Surrogate-model predictions

| compound | theory | work per unit area to separate the interface into two free surfaces [J m-2] |
|---|---|---|
| HoRh(110) covered by LaPt2(110) | surrogate r2SCAN+rVV10 | 2.8 |